Machine-learning estimates for materials that may not exist

NbPd3 on CdTe(001)
functional: ML-r2SCAN
interface energy: 0.65 J/m²

NbIr/ZnTe (110)
functional: ML-r2SCAN
interface energy: 1.18 J/m²

Cr on 3C-SiC(001)
functional: ML-r2SCAN
interface energy: 2.36 J/m²

Rh3Se8/Si (100), with Mg segregation
functional: ML-r2SCAN
interface energy: 0.29 J/m²

Pd/GaAs (110)
functional: ML-r2SCAN
interface energy: -1.49 J/m²

PtTe2/ZnO (10-10)
functional: ML-r2SCAN
interface energy: 1.11 J/m²

RhSi/InAs (110)
functional: ML-r2SCAN
interface energy: 1.15 J/m²

TiRu/ZnTe (001)
functional: ML-r2SCAN
interface energy: 1.24 J/m²

LaPt5 on ZnO(0001)
functional: ML-r2SCAN
interface energy: 0.04 J/m²

ScNiGa2/GaN (0001)
functional: ML-r2SCAN
interface energy: 0.52 J/m²

Ni2Ge on diamond(110)
functional: ML-r2SCAN
interface energy: 4.00 J/m²

Ti3Pt5/CdTe (110)
functional: ML-r2SCAN
interface energy: 1.01 J/m²

TaCr2/AlGaN2 (0001)
functional: ML-r2SCAN
interface energy: 1.22 J/m²

V2B3 on GaAs(110)
functional: ML-r2SCAN
interface energy: 1.88 J/m²

MgPd/ZnSe (001)
functional: ML-r2SCAN
interface energy: 0.33 J/m²

ZrBi/GaAs (100)
functional: ML-r2SCAN
interface energy: 0.12 J/m²

NbPt2 on Si(110)
functional: ML-r2SCAN
interface energy: -0.13 J/m²

NbAl3/AlN (000-1)
functional: ML-r2SCAN
interface energy: 1.95 J/m²

Ti3Au/AlGaSb2 (001)
functional: ML-r2SCAN
interface energy: 0.48 J/m²

Rh2Si/AlN (000-1)
functional: ML-r2SCAN
interface energy: 2.20 J/m²

Hf2Si/6H-SiC (0001)
functional: ML-r2SCAN
interface energy: 1.68 J/m²

Ru2P/Si (111), with Pd segregation
functional: ML-r2SCAN
interface energy: -0.14 J/m²

Nb3Te/AlGaN2 (10-10)
functional: ML-r2SCAN
interface energy: 1.16 J/m²

WRh3 on H-terminated diamond(110)
functional: ML-r2SCAN
interface energy: 1.54 J/m²

Re2P/BeTe (110)
functional: ML-r2SCAN
interface energy: 1.66 J/m²

TaC/GaN (10-10)
functional: ML-r2SCAN
interface energy: 1.53 J/m²

Sc5Sn3/InP (100)
functional: ML-r2SCAN
interface energy: -0.91 J/m²

TaMoN/4H-SiC (000-1)
functional: ML-r2SCAN
interface energy: 0.31 J/m²

Ta/AlGaSb2 (001)
functional: ML-r2SCAN
interface energy: 0.75 J/m²

ErH2/AlGaN2 (000-1)
functional: ML-r2SCAN
interface energy: 0.60 J/m²

NiAl/AlGaN2 (10-10)
functional: ML-r2SCAN
interface energy: 1.63 J/m²

VSn2/Ga2AsSb (110)
functional: ML-r2SCAN
interface energy: 0.72 J/m²